Surrogate-model predictions

| Compound | Symmetry | System | Method | Remark | Result |
|---|---|---|---|---|---|
| rutile GeO2 | P42/mnm | silver replacing a germanium atom paired with a sodium interstitial | surrogate HSE06 | - | energy released by the reaction Ag_Ge(-1) + Na_i(+1) → Ag_Ge–Na_i(0) 0.85 eV |
| silicon | - | complex of interstitial N and interstitial Cu at nearest-neighbour separation | estimated HSE06 | - | pair binding energy (Cu_i(+1) + N_i(+1) → Cu_i–N_i(+2)) 0.27 eV |
| wurtzite GaN | - | one P atom in place of a host Ga atom and substitutional Zr on the Ga site side by side | estimated HSE06 | shallow levels aren't counted | distance of the +3/+1 level below the conduction band 0.88 eV |
| 2H-WS2 | P63/mmc | Li on W's site next to Mn on W's site | ML-HSE06 | - | reaction energy gain for Li_W(-1) + Mn_W(+1) → Li_W–Mn_W(0) 0.97 eV |